Surrogate-model predictions

| Compound | Method | Remark | Ideal work of separation (W_sep) [J m⁻²] |
|---|---|---|---|
| Fm-3m CoSi2(110) on R-3m GeSb2Te4(0001) | estimated r2SCAN+rVV10 | this method failed a lab check: work of separation | 0.95 |
| I4/mmm SrGa4(103) on Im-3m Fe(110) | estimated r2SCAN+rVV10 | - | 2.58 |
| CaGa4O7(100) covered by CrB(010) | estimated r2SCAN+rVV10 | this method failed a lab check: work of separation | 2.61 |
| AlF3(01-12) covered by WC(11-20) | estimated r2SCAN+rVV10 | this method failed a lab check: work of separation | 0.88 |
| ScS(100) covered by TiAl(001) | estimated r2SCAN+rVV10 | - | 2.25 |
| PbSe(110) covered by CrB4(100) | estimated r2SCAN+rVV10 | this method failed a lab check: work of separation | 2.14 |
| SrN6(011) covered by SrGa4(101) | estimated r2SCAN+rVV10 | this method failed a lab check: work of separation | 0.67 |
| Pm-3m PrCd(110) on P21/c MoO2(100) | estimated r2SCAN+rVV10 | - | 2.28 |
| LiPd(0001) covered by Ti3AlC(100) | estimated r2SCAN+rVV10 | - | 3.59 |
| YbSi2(11-20) covered by β-W(111) | estimated r2SCAN+rVV10 | - | 4.36 |
| Sr2Nb2O7(010) covered by NiAs(10-10) | estimated r2SCAN+rVV10 | this method failed a lab check: work of separation | 0.31 |
| Pm-3m Ni3Si(111) on Fm-3m PbS(111) | estimated r2SCAN+rVV10 | this method failed a lab check: work of separation | 0.94 |